Estimates for ideal, clean interfaces

| Crystal | Theory | Remark | Result |
|---|---|---|---|
| orthorhombic dimolybdenum carbide (111)/β-BaCu$_{4}$S$_{3}$(021) | ML-estimated r²SCAN+rVV10 | this method failed a lab check: work of separation | work of interfacial separation 2.5 J/m² |
| trigonal lanthanum oxysulfide (0001)/tetragonal barium calcium tungstate (101) | ML-estimated r²SCAN+rVV10 | - | work of interfacial separation 0.9 J/m² |
| tetragonal Zr$_{2}$Ni(110)/hexagonal zinc(0001) | ML-estimated r²SCAN+rVV10 | - | work of interfacial separation 3.1 J/m² |
| P63mc MoN(11-20) on Cmcm LaRh(010) | ML-estimated r²SCAN+rVV10 | - | work of interfacial separation 2.7 J/m² |
| Al(111) on TiO2(101) (anatase structure) | ML-estimated r²SCAN+rVV10 | this method failed a lab check: a work of adhesion's change between two substrates | work of separation (WoS) 1 J/m² |
| magnesium(0001) bonded to MnP-type nickel germanide (111) | ML-estimated r²SCAN+rVV10 | this method has passed no lab check, and failed one on pairs that react | work of separation (WoS) 1.8 J/m² |
| orthorhombic aluminum titanate (011)/cubic germanium(111) | ML-estimated r²SCAN+rVV10 | - | work of interfacial separation 0.5 J/m² |
| P63/mmc Lu(0001) on P-31m PbSb2O6(11-20) | ML-estimated r²SCAN+rVV10 | this method failed a lab check: work of separation | work of interfacial separation 5.6 J/m² |
| cubic rubidium telluride (111)/orthorhombic AlGaN$_{2}$(010) [wurtzite (10-10)] | ML-estimated r²SCAN+rVV10 | - | work of interfacial separation 0.8 J/m² |
| C40 niobium digermanide (10$\bar{1}$0)/tetragonal PdHg(110) | ML-estimated r²SCAN+rVV10 | - | work of interfacial separation 2.3 J/m² |
| fcc cobalt(110)/trigonal MgBe$_{2}$N$_{2}$(0001) | ML-estimated r²SCAN+rVV10 | this method failed a lab check: work of separation | work of interfacial separation 2 J/m² |
| hexagonal Ti$_{2}$AlC(0001)/hexagonal SrIn$_{2}$P$_{2}$(0001) | ML-estimated r²SCAN+rVV10 | this method failed a lab check: work of separation | work of interfacial separation 2.8 J/m² |
| Pm-3m LaZn(110) on P-6m2 MoC(10-10) | ML-estimated r²SCAN+rVV10 | - | work of interfacial separation 3.4 J/m² |
| hexagonal pentatitanium trisilicide (0001)/trigonal Ag$_{2}$BaS$_{2}$(0001) | ML-estimated r²SCAN+rVV10 | this method failed a lab check: work of separation | work of interfacial separation 2.5 J/m² |
| P4/mbm YB4(100) on Fm-3m Au(110) | ML-estimated r²SCAN+rVV10 | - | work of interfacial separation 3 J/m² |
| P21/m TiS3(10-1) on Fm-3m PbTe(100) | ML-estimated r²SCAN+rVV10 | - | work of interfacial separation 0.4 J/m² |
| hexagonal praseodymium(0001)/α2-Ti$_{3}$Al(0001) | ML-estimated r²SCAN+rVV10 | - | work of interfacial separation 2.7 J/m² |
| P-6m2 TaN(10-11) on Fm-3m Ba2MgWO6(111) | ML-estimated r²SCAN+rVV10 | this method failed a lab check: work of separation | work of interfacial separation 2 J/m² |
| hexagonal LaGa$_{2}$(10$\bar{1}$2)/cubic iridium(100) | ML-estimated r²SCAN+rVV10 | - | work of interfacial separation 4 J/m² |
| P21/c NdPO4(010) on Fm-3m BaS(100) | ML-estimated r²SCAN+rVV10 | - | work of interfacial separation 0.5 J/m² |
| tetragonal Nb$_{4}$O$_{5}$(100)/trigonal AgScSe$_{2}$(0001) | ML-estimated r²SCAN+rVV10 | this method failed a lab check: work of separation | work of interfacial separation 2 J/m² |
| copper(111) bonded to hafnium oxide (210) (polar orthorhombic hafnia type) | ML-estimated r²SCAN+rVV10 | this method failed a lab check: a work of adhesion's change between two substrates | work of separation (WoS) 1.2 J/m² |
| WC-type zirconium monotelluride (11$\bar{2}$0)/titanium disilicide (010) (Fddd) | ML-estimated r²SCAN+rVV10 | - | work of interfacial separation 1.9 J/m² |
| cubic germanium(110)/hexagonal potassium bismuthide (10$\bar{1}$0) | ML-estimated r²SCAN+rVV10 | - | work of interfacial separation 0.9 J/m² |